These calculated values have been blurred a little, so none is exact.

For the interface between the Si0.5Ge0.5 film and the Si(001) substrate (remark: the alloy is an ordered stand-in), approximate HSE06 hybrid DFT gives the band offset VBM(Si0.5Ge0.5) − VBM(Si) as about 0.3 eV.
System: As in place of Ge or Si at the interface of Si0.5Ge0.5 on Si(001) (1.69×10¹⁴ per cm²) (remark: the alloy is an ordered stand-in); functional: approximate HSE06 hybrid DFT; segregation energy relative to bulk silicon: about -0.02 eV.
Turning to the Cu_i-C_O associate in alpha-quartz silicon dioxide (P3_221), the approximate HSE06 hybrid DFT pairing energy (C_O^{-2} + Cu_i^{+1} ⇌ (C_O–Cu_i)^{-1}, energy cost of separating the pair) amounts to about 3.49 eV.
For the Al0.75Ga0.25Sb/Zn0.9375Mg0.0625Se0.1875Te0.8125 heterojunction grown on GaSb(110) (remark: this method failed a lab check: barrier for electrons), we find the approximate HSE06 with spin–orbit coupling band offset CBM(Zn0.9375Mg0.0625Se0.1875Te0.8125) − CBM(Al0.75Ga0.25Sb) to be about -0.2 eV.
This section concerns the H_i-N_O associate in hexagonal lanthana (P-3m1) (remark: N_O–H_i(+5) may not be converged; the host may rearrange around N_O–H_i(+2)), whose (+2/+5) defect level below the bottom of the conduction band in approximate HSE06 hybrid DFT is 3.9 eV.
Within the approximate HSE06 (Ansatz, on a learned potential's structure, mesh ang: 24) approximation, the segregation energy normalised per defect for a (10-12) grain boundary in ruthenium where C occupies void 3 and S replaces the host atom at the compressed site takes the value about -1.3 eV.
Approximate r2SCAN meta-GGA | a solid solution of tungsten in copper at a temperature of 400 K | segregation free energy at grain boundaries (ΔF_seg) | about -0.35 eV
[approximate HSE06 with spin–orbit coupling] The band offset VBM(Al0.375Ga0.625As) − VBM(Al0.6875Ga0.3125As) for the Al0.375Ga0.625As/Al0.6875Ga0.3125As heterojunction grown on GaAs(001) is about 0.13 eV.
At the approximate r2SCAN meta-GGA level, the 3D migration energy Em (upper bound) for migration of the molybdenum interstitial in corundum aluminum oxide (+3 charge state, unpaired electrons: 3) (remark: 1 of the search's elastic bands or relaxations gave no result, which could hide a lower path) is 3.7 eV.
Estimated energy of the lowest-lying structure found with net charge +3 and pair distance 4.57 Å, referenced to the closest pair for Nb on Zr's site next to a vacancy of O in monoclinic ZrO2 (P21/c) (approximate r2SCAN meta-GGA): 0.11 eV.
With approximate r2SCAN meta-GGA, the interface segregation energy with respect to a bulk-like site in GaN for Zn in place of Ga or In at the interface of In0.25Ga0.75N on GaN(0001) (2.85×10¹⁴ per cm²) is -0.12 eV.
Note on the Ga_Ge-Ga_Ge associate in diamond-cubic germanium (remark: Ga_Ge–Ga_Ge(0) may not be converged): pairing energy (neutral pair from neutral constituents, energy cost of separating the pair) with approximate HSE06 hybrid DFT is about 0.11 eV.
For the metastable (−2/−1) defect level above the top of the valence band of the V_Sn-F_O associate in cassiterite (stannic oxide) (remark: F_O–v_Sn can rearrange into a lower defect), approximate HSE06 hybrid DFT yields 1.48 eV.
Within the approximate HSE06 hybrid DFT approximation, the (−2/0) defect level above the top of the valence band for the O_F-O_F associate in calcium fluoride (Fm-3m) takes the value about 5.17 eV.
In this work, the band offset CBM(MgS) − CBM(Zn0.1875Mg0.8125Se) for Zn0.1875Mg0.8125Se/MgS on GaAs(001) at the approximate HSE06 with spin–orbit coupling level is about 0.3 eV.
Approximate r2SCAN meta-GGA puts the energy of the lowest-lying structure found with net charge 0 and pair distance 5.44 Å, referenced to the closest pair for Ga on Cd's site next to P on Te's site in zinc-blende CdTe (F-43m) at about 0.61 eV.
Using approximate r2SCAN meta-GGA, we find that the energy difference ΔE (substitutional site in the 2nd Si atomic plane minus main interfacial site) for As in place of Si at the interface of GaP on Si(001) (1.69×10¹⁴ per cm²) is 0.0 eV.
